Learned estimates of DFT results for known or invented materials.

[ML-r2SCAN] MgGe3Rh5W13 [Amm2]: ωp = 3.0 eV
[ML-r2SCAN] CaZn4In [F-43m]: ωp = 6.8 eV
[ML-r2SCAN] Y3RhPt5 [Fmmm]: ωp = 3.1 eV
[ML-r2SCAN] Ge6Sb [R-3m]: ωp = 3.2 eV
[ML-r2SCAN] Sc6BiS5 [C2/m]: ωp = 3.4 eV
[ML-r2SCAN] V2Al5C5 [P63/mmc]: ωp = 2.7 eV
[ML-r2SCAN] ZnGa2Sn [C2/c]: ωp = 7.8 eV
[ML-r2SCAN] Dy3Ni19B10 [C2/m]: ωp = 2.3 eV
[ML-r2SCAN] Y3Sc2Zn9 [Immm]: ωp = 3.3 eV
[ML-r2SCAN+rVV10, from the Fermi surface] CuGaSi2 [C2/m]: average plasma frequency ωp = 4.8 eV
[ML-r2SCAN] BaY2Mg4GaCu2Ru [Amm2]: ωp = 3.0 eV
[ML-r2SCAN] La3Cu2Sr3 [P-62m]: ωp = 1.9 eV